# Output of a DFT surrogate (not simulated directly)

Calculations on AlIn₂Li₂Ge₂As (#44) with ML-HSE06 yield a predicted minimum direct energy gap of 0.84 eV. Calculations on Ta4GeTeO3 (Cmmm) with ML-r2SCAN yield a L* value of 72.0.